Estimates from a network trained on simulations for possibly hypothetical materials (not simulated directly):

## ordered Cs0.5Li0.5AgBr2 (I222)
ML-HSE06 hybrid DFT results
predicted minimum direct energy gap: 3.4 eV

## BaPbBi2O6 (P3m1)
ML-HSE06 hybrid DFT results
predicted minimum direct energy gap: 2.6 eV

## AgGdSiSe4 (P21)
ML-HSE06 hybrid DFT results
predicted minimum direct energy gap: 2.5 eV

## BTe (R-3m)
ML-HSE06 hybrid DFT results
predicted minimum direct energy gap: 2.9 eV

## Yb(OH)2Cl (P21/m)
ML-r2SCAN+rVV10 results
predicted minimum direct energy gap: 0.8 eV

## TlCdO(PO4) (C2/c)
ML-HSE06 hybrid DFT results
predicted minimum direct energy gap: 3.0 eV

## TlLiNb2H2F12 (P1)
ML-r2SCAN0 results
predicted minimum direct energy gap: 7.7 eV

## HfSi2O6 (Pbca)
ML-r2SCAN meta-GGA results
predicted minimum direct energy gap: 6.1 eV

## C23H15BrO (P21)
ML-r2SCAN+rVV10 results
predicted minimum direct energy gap: 2.4 eV

## LaAl3Te6 (P-62m)
ML-r2SCAN+rVV10 results
predicted minimum direct energy gap: 1.6 eV

## LaBe2NbN4 (I-42m)
ML-HSE06 hybrid DFT results
predicted minimum direct energy gap: 3.3 eV

## VCrTeO6 (P-3m1)
ML-r2SCAN meta-GGA results
predicted minimum direct energy gap: 0.8 eV

## Ca2PdTiO6 (P1)
ML-r2SCAN meta-GGA results
predicted minimum direct energy gap: 1.1 eV

## CaPbS3 (R-3)
ML-HSE06 hybrid DFT results
predicted minimum direct energy gap: 1.8 eV

## TeBr4 (C2/c)
ML-HSE06 hybrid DFT results
predicted minimum direct energy gap: 2.9 eV

## RbSrBiBr6 (P-31c)
ML-r2SCAN+rVV10 results
predicted minimum direct energy gap: 4.1 eV

## MnV2Co2O8 (P63mc)
ML-HSE06 hybrid DFT results
predicted minimum direct energy gap: 2.7 eV

## AgLaNi2F8 (I422)
ML-r2SCAN+U results
predicted minimum direct energy gap: 3.5 eV

## GeBi2Se4 (R-3m)
ML-r2SCAN+rVV10 results
predicted minimum direct energy gap: 0.7 eV

## Rb2In4O7 (P-31m)
ML-HSE06 hybrid DFT results
predicted minimum direct energy gap: 3.2 eV

## Zr3In3Ag5S16 (P21)
ML-r2SCAN+rVV10 results
predicted minimum direct energy gap: 0.6 eV

## K6Mg3Se2S4O18 (C2/c)
ML-HSE06 hybrid DFT results
predicted minimum direct energy gap: 5.6 eV

## W7Ge2O12 (P3m1)
ML-HSE06 hybrid DFT results
predicted minimum direct energy gap: 1.5 eV

## ordered LiIn0.5Ga0.5Se0.5Te1.5 (P1)
ML-r2SCAN meta-GGA results
predicted minimum direct energy gap: 2.1 eV